Machine-learning estimates, not calculations

{"formula": "orthorhombic CaTi₂O₄(010)/antifluorite Mg₂Si(111) stack", "xc": "ML-predicted r2SCAN+rVV10", "remark": "this method failed a lab check: work of separation", "ideal work of separation [J m⁻²]": 1.25}
{"formula": "F-43m ScNiSb(110) on Fm-3m Rb2S(110)", "xc": "ML-predicted r2SCAN+rVV10", "ideal work of separation [J m⁻²]": 0.99}
{"formula": "hexagonal Ho(0001)/cubic GaN(110) stack", "xc": "ML-predicted r2SCAN+rVV10", "remark": "this method failed a lab check: work of separation", "ideal work of separation [J m⁻²]": 3.07}
{"formula": "bcc Mo(100)/orthorhombic Pd₃B(110) stack", "xc": "ML-predicted r2SCAN+rVV10", "ideal work of separation [J m⁻²]": 4.06}
{"formula": "hexagonal Re(0001)/rhombohedral InSe(0001) stack", "xc": "ML-predicted r2SCAN+rVV10", "remark": "this method failed a lab check: work of separation", "ideal work of separation [J m⁻²]": 1.01}
{"formula": "ZrC(001) (rock salt type)–Ce(001) interface", "xc": "ML-predicted r2SCAN+rVV10", "remark": "this method has passed no lab check, and failed one on pairs that react", "ideal work of separation [J m⁻²]": 2.31}
{"formula": "hexagonal Be(0001)/cubic MgS(100) stack", "xc": "ML-predicted r2SCAN+rVV10", "remark": "this method failed a lab check: work of separation", "ideal work of separation [J m⁻²]": 0.41}
{"formula": "ZrO₂(111) (baddeleyite structure)–Ca(111) interface", "xc": "ML-predicted r2SCAN+rVV10", "remark": "this method failed a lab check: a work of adhesion's change between two substrates", "ideal work of separation [J m⁻²]": 1.44}
{"formula": "fcc Ac(111)/β-W(100) stack", "xc": "ML-predicted r2SCAN+rVV10", "ideal work of separation [J m⁻²]": 3.39}
{"formula": "cubic Laves phase PrPt₂(100)/tetragonal Ba₂OTe(001) stack", "xc": "ML-predicted r2SCAN+rVV10", "remark": "this method failed a lab check: work of separation", "ideal work of separation [J m⁻²]": 0.96}
{"formula": "hexagonal ZrNi₃(10-10)/rhombohedral Sb₂Te₂Se(0001) stack", "xc": "ML-predicted r2SCAN+rVV10", "remark": "this method failed a lab check: work of separation", "ideal work of separation [J m⁻²]": 1.88}
{"formula": "bcc V(111)/hexagonal Ta₃AlC₂(0001) stack", "xc": "ML-predicted r2SCAN+rVV10", "ideal work of separation [J m⁻²]": 4.75}
{"formula": "Pm-3m Ti3InN(100) on Pm-3m TiRu(100)", "xc": "ML-predicted r2SCAN+rVV10", "ideal work of separation [J m⁻²]": 5.9}
{"formula": "P6/mmm MgB2(10-11) on Pm-3m CoAl(110)", "xc": "ML-predicted r2SCAN+rVV10", "ideal work of separation [J m⁻²]": 2.92}
{"formula": "hexagonal NbSe₂(0001)/monoclinic YTaO₄(010) stack", "xc": "ML-predicted r2SCAN+rVV10", "remark": "this method failed a lab check: work of separation", "ideal work of separation [J m⁻²]": 0.3}
{"formula": "Pm-3m ScPd3(110) on I4/mcm Mo5Si3(110)", "xc": "ML-predicted r2SCAN+rVV10", "ideal work of separation [J m⁻²]": 3.92}